Estimated by a model fitted to DFT

When CoPt (100) covered by Pt2Ge (10-10) is calculated with estimated r²SCAN+rVV10, the work of separation is 3.56 J/m².
We ran estimated r²SCAN+rVV10 on InF3 (10-11) covered by Sr3SnO (100) (remark: this method failed a lab check: work of separation) and found that its work of separation is 2.89 J/m².
We ran estimated r²SCAN+rVV10 on ScSb (100) covered by WN (0001) and found that its work of separation is 3.04 J/m².
When CdSiAs2 (101) covered by AgInS2 (101) is calculated with estimated r²SCAN+rVV10, the work of separation is 0.57 J/m².
We ran estimated r²SCAN+rVV10 on Fm-3m Fe3Al(100) on P-6m2 NbN(10-10) and found that its work of separation is 4.37 J/m².
We ran estimated r²SCAN+rVV10 on Fm-3m LiI(100) on Fm-3m SrO(100) and found that its work of separation is 0.44 J/m².
We ran estimated r²SCAN+rVV10 on V3S (110) covered by K (111) and found that its work of separation is 0.78 J/m².
When WN (10-10) covered by Pd3Sn (111) is calculated with estimated r²SCAN+rVV10, the work of separation is 1.47 J/m².
When ZrC (100) covered by NbSi2 (10-10) is calculated with estimated r²SCAN+rVV10, the work of separation is 2.6 J/m².
We ran estimated r²SCAN+rVV10 on P63/mmc Mg(10-10) on R-3m CsICl2(11-20) (remark: this method failed a lab check: work of separation) and found that its work of separation is 1.33 J/m².
When Pnma TiSi(001) on P42/nmc ZrO2(101) is calculated with estimated r²SCAN+rVV10 (remark: this method failed a lab check: work of separation), the work of separation is 1.88 J/m².
When VN (100) covered by WN (0001) is calculated with estimated r²SCAN+rVV10, the work of separation is 3.57 J/m².